## film of Ta(110) on SnO2-ended BaSnO₃(001) (cubic perovskite structure)
ML-r2SCAN+rVV10 with HSE06 band edges results
n-type SBH: -0.7 eV

## PtSn₄/ZnS(001) interface
ML-r2SCAN with HSE06 band edges results
remark: this method failed a lab check
n-type SBH: 1.5 eV

## ZnTe(110) deposited on LaGaO₃(001), coincidence cell 2
ML-r2SCAN+rVV10 with HSE06 band edges results
VBM of ZnTe relative to LaGaO₃: 2.9 eV

## hexagonal LaIn₃ (P6₃/mmc), (0001) surface plane
an ML model of the study of adsorption in HSE06+D4 (starting from r2SCAN's structures) results
ΔE_N* (HSE06+D4): -0.5 eV

## monoclinic C₁₂H₁₂N₂S₂ (P2₁/c)
ML-GW (G0W0 from HSE06) results
predicted bandgap energy: 5.2 eV

## monoclinic Al₄Sb₂Te₂Se (Cc), Al-site Mg (MgAl)
an ML model of the study of a defect (r2SCAN+rVV10, against HSE06's band edges, with one trapped carrier's self-interaction removed) results
remark: further charges may be stable
defect formation enthalpy at mid-gap EF under the growth conditions most favourable to the defect: 0.7 eV

## orthorhombic La₃Ge₅ (Cmcm), (111) surface plane
an ML model of the study of adsorption in HSE06 (starting from r2SCAN's structures) results
E_ads(S) from HSE06: -1.9 eV

## RaSr2Te3 (P-3m1)
ML-HSE06+D3 results
low-frequency dielectric constant: 11